Tl4TiSnO6 (Pmn21) / ML-DFT-HSE06 / predicted band gap 2.28 eV
Li2CaGeO4 (Pc) / ML-GW (G0W0@HSE06) / predicted band gap 7.62 eV
C10H16MnO9S(121) (P21) / ML-DFT-r2SCAN / surface energy 0.21 J/m²
AgAlTeSe (I212121) / ML-DFT-r2SCAN / energy of formation -0.58 eV per atom
Zn2In18GaSnGe2 (I-4) / ML-DFT-r2SCAN / resistivity at 300 K 41.5 μΩ cm
MgCd4Se5 (I-4), F on Se's site / ML-r2SCAN+rVV10 with HSE06 band edges (remark: further charges may be stable) / transition level above valence band (0/-1) 1.75 eV
ordered Mg0.5Cd0.5Te (I-42d) / ML-r2SCAN+rVV10 / hole mass 0.81 m_e
Ca4TiN4 (P-1) / ML-r2SCAN+rVV10 / predicted band gap 1.90 eV
NbMg5Cu6 (Cmmm) / ML-DFT-r2SCAN / plasma frequency 4.03 eV
GdOs3B2 (P6/mmm) / ML-DFT-r2SCAN / plasma frequency 4.40 eV
melt-quenched amorphous Si14As12Te52S22 (at.%) / an ML model of a learned potential / density 4.29 g/cm³
BaTiGe (P4/nmm), pair of Ba_Ti and Ti_Ba antisite defects, charge: 0 / ML-DFT-r2SCAN / energy to exchange two nearby atoms 3.24 eV